Ba₂Ni₈CoS₂ (I-4m2) was studied in ML-DFT (r2SCAN), where its relative change in magnetic moment per unit volumetric strain, (dM/M)/(dV/V) equals 0.6.
HoLa₇Te₂O₆ (Cmmm) was studied in ML-r²SCAN+rVV10, where its volume-normalized absorption cross section of a small nanosphere in water (400–700 nm) equals 26 μm²/μm³.
TaSnGaS₅ (P3m1) was studied in ML-r²SCAN+rVV10, where its total density of states (TDOS) at EF equals 0.25 per eV per atom.
Y₄Th₃Zn₉Si₆Au₃₉ (C2/m) was studied in ML-DFT (r2SCAN), where its λ × ρ0 equals 22 ×10⁻¹⁶ Ω m².
Ca₂Na₃SbO₆ (Fddd) was studied in ML-PBE0, of the electrons alone, at long wavelengths, where its birefringence magnitude equals 0.03.
Within ML-r²SCAN + spin-orbit coupling, BrF5 (Pnma) is found to have a spin-splitting parameter α of the valence band of 0.000 eV Å.
Within ML-r²SCAN+rVV10, cubic perovskite RbGeI₃ (100) with a monoclinic Nb₂Se₃ (10-1) overlayer, coincidence cell 3 is found to have a minimum distance across the interface d_min of 3.0 Å.
Within ML-DFT (r2SCAN), Zr₃Si₄Ge₂O₉ (I-4m2) is found to have a magnetic moment of 0.00 μB/atom.
amorphous germanium boron oxynitride (Ge₀.₉₂B₀.₀₈O₁.₄₇₄N₀.₃₂₄) was studied in ML-r²SCAN+rVV10 (remark: a learned potential made the glass), where its mean bond distance equals 1.79 Å.
Sc₂TeSeBrF (P2₁) was studied in ML-r²SCAN+rVV10 shifted to the HSE06 gap, where its static electronic birefringence equals 0.3.
GaFe₄Pd (Cm) was studied in ML-DFT (r2SCAN), where its width of the photon-energy range with hyperbolic dispersion equals 0.00 eV.
CuSc₂O₄ (Cmce) (temp. 300 K) was studied in ML-DFT (r2SCAN), where its lattice heat diffusivity equals 3.1 mm²/s.